Estimated by a model fitted to DFT

Co2MnSi(111)/InGaO3(0001) stack
functional: estimated r2SCAN+rVV10
remark: this method failed a lab check: work of separation
ideal work of separation: 2.18 J/m²

Fd-3m LaRh2(111) on F-43m GaN(111)A
functional: estimated r2SCAN+rVV10
remark: this method failed a lab check: work of separation
ideal work of separation: 2.98 J/m²

P4/nmm HfSiS(001) on I4/mcm Mo2B(101)
functional: estimated r2SCAN+rVV10
ideal work of separation: 2.29 J/m²

Cs2S(100)/Na4OI2(001) stack
functional: estimated r2SCAN+rVV10
ideal work of separation: 0.15 J/m²

CuAu(101) on VSi2(0001) (C40 structure)
functional: estimated r2SCAN+rVV10
remark: this method has passed no lab check, and failed one on pairs that react
ideal work of separation: 2.91 J/m²

LaGa2(0001)/HfGe2(021) stack
functional: estimated r2SCAN+rVV10
ideal work of separation: 2.48 J/m²

Ti3Ge(110)/IrAs3(110) stack
functional: estimated r2SCAN+rVV10
remark: this method failed a lab check: work of separation
ideal work of separation: 3.22 J/m²

Pmmn Cu3Al(021) on Fm-3m NdS(100)
functional: estimated r2SCAN+rVV10
ideal work of separation: 1.74 J/m²

Y4C5(010)/TiSi(001) stack
functional: estimated r2SCAN+rVV10
ideal work of separation: 3.83 J/m²

P-31m Ta2N(0001) on P63/mmc Tc(10-10)
functional: estimated r2SCAN+rVV10
ideal work of separation: 6.28 J/m²

In4Te3(010)/Cu2CdGeTe4(001) stack
functional: estimated r2SCAN+rVV10
ideal work of separation: 0.35 J/m²

Pd20Te7(11-20)/ScPt3(100) stack
functional: estimated r2SCAN+rVV10
ideal work of separation: 3.07 J/m²

LaH2(110)/NiB(110) stack
functional: estimated r2SCAN+rVV10
ideal work of separation: 2.76 J/m²

Pm-3m YAg(110) on P4/nmm CaHI(001)
functional: estimated r2SCAN+rVV10
remark: this method failed a lab check: work of separation
ideal work of separation: 0.35 J/m²

Ni3Si(100)/Cr(110) stack
functional: estimated r2SCAN+rVV10
ideal work of separation: 4.89 J/m²

BaHCl(001)/Sr4As2O(001) stack
functional: estimated r2SCAN+rVV10
ideal work of separation: 0.24 J/m²